Estimated by a model fitted to DFT

When tetragonal NbAs(103) with a trigonal HfTe2(0001) overlayer is calculated with ML-r2SCAN+rVV10, the work of separation per unit area is 0.5 J/m^2.
We ran ML-r2SCAN+rVV10 on rhombohedral SnSb2Te4(0001) with a marcasite-type CuSe2(010) overlayer (remark: this method failed a lab check: work of separation) and found that its work of separation per unit area is 0.3 J/m^2.